SrCr2O4 (Pnma); ML-hybrid DFT (HSE06); high-frequency relative permittivity: 4.6
RbNa7Te4O16 (Fm-3m); ML-DFT (r2SCAN); electronic dielectric permittivity ε_el (r2SCAN meta-GGA): 2.9
CsSm3F10 (Fm-3m); ML-DFT (r2SCAN); high-frequency relative permittivity: 2.4
LaCuF6 (R-3); ML-hybrid DFT (HSE06); high-frequency relative permittivity: 2.7
NaCu7Ga8O16 (P1); ML-DFT (r2SCAN); electronic dielectric permittivity ε_el (r2SCAN meta-GGA): 5.1
Sc3RhS6 (C2/c); ML-DFT (r2SCAN); electronic dielectric permittivity ε_el (r2SCAN meta-GGA): 9
ZnCa2Se3 (Cmc21); ML-r2SCAN and r2SCAN+rVV10; high-frequency relative permittivity: 4.8
K2In2La2P4O16(OH)2 (P-1); ML-DFT (r2SCAN); electronic dielectric permittivity ε_el (r2SCAN meta-GGA): 2.9
ordered B2Se1.5S1.5 (Pmn2_1); ML-DFT (r2SCAN); electronic dielectric permittivity ε_el (r2SCAN meta-GGA): 6.8
Rb4Ag3AuTe14Se2 (P1); ML-DFT (r2SCAN); electronic dielectric permittivity ε_el (r2SCAN meta-GGA): 12
SrTiSiO5 (C2/c); ML-DFT (r2SCAN); electronic dielectric permittivity ε_el (r2SCAN meta-GGA): 4.1
Li8Ba3Ca3Ge4N12 (C2/m); ML-DFT (r2SCAN); electronic dielectric permittivity ε_el (r2SCAN meta-GGA): 5.2
RaCaZnF6 (Imma); ML-DFT (r2SCAN); high-frequency relative permittivity: 2.3
CsRb2SiF7 (P4/mbm); ML-DFT (r2SCAN); high-frequency relative permittivity: 2.1
Hf(TeO3)2 (P2_1/c); ML-DFT (r2SCAN); electronic dielectric permittivity ε_el (r2SCAN meta-GGA): 3.8
BaCaY15Nb3O32 (C222_1); ML-DFT (r2SCAN); high-frequency relative permittivity: 4.1
Ba3SrNb2O9 (P63/mmc); ML-hybrid DFT (HSE06); high-frequency relative permittivity: 3.7
La3ScNb12O24 (R-3); ML-PBE0; high-frequency relative permittivity: 6.8
LuIn5SiO11 (P-3); ML-hybrid DFT (HSE06); high-frequency relative permittivity: 4.0
Li2CrP2O7 (P21); ML-r2SCAN+U and HSE06; high-frequency relative permittivity: 2.5
PtInPS6 (P4_2nm); ML-hybrid DFT (HSE06); high-frequency relative permittivity: 7.0
NaAc3CdO6 (R3m); ML-DFT (r2SCAN); high-frequency relative permittivity: 4.0
La2Y3Tl5Se10 (P-1); ML-DFT (r2SCAN); electronic dielectric permittivity ε_el (r2SCAN meta-GGA): 7.5
Sr14V17PO42 (P-1); ML-hybrid DFT (HSE06); high-frequency relative permittivity: 5.8